Estimates, from a fitted model

For each compound: ML-estimated Poissons ratio; ML-estimated coefficient of thermal conductivity [W/(m K)]; ML-estimated average atomic volume [Å³]; ML-estimated bulk modulus [GPa]; ML-estimated elastic modulus [GPa]
RbHo$_{0.1}$Y$_{0.9}$O$_2$: 0.25 2.97 17.04 86 131
Zn$_2$IrH$_2$O$_5$: 0.35 3.67 9.71 112 101
K$_4$Si$_5$O$_{12}$: 0.25 2.40 15.29 47.8 68
Zr3Si0.09Ge0.91C2: 0.22 25.2 15.05 172 278
CrCoPd: 0.30 25.1 12.99 171 209
CsH4NF2: 0.30 1.04 12.90 13.5 17.7
RbCaP5H: 0.23 1.65 22.5 26.1 42.8
SrGd$_2$Ga$_2$S$_7$: 0.29 0.93 22.6 60 70
F$_2$: 0.27 2.33 15.15 4.01 8.9
Ba$_{0.92}$Mn$_4$Sb$_{9.27}$Ge$_{2.73}$: 0.26 1.90 25.6 47.2 67
Ag$_2$Te$_{0.95}$S$_{0.05}$: 0.39 0.270 22.8 59 35.8
KNi$_9$Sn$_6$: 0.31 16.1 16.16 113 127
Dy$_3$S$_4$: 0.30 2.94 21.3 93 104
hexagonal LaAl$_{0.31}$Ni$_{4.69}$ (P6/mmm): 0.31 24.1 14.51 137 160
As$_{0.28}$P$_{0.72}$: 0.24 13.6 20.2 29.8 55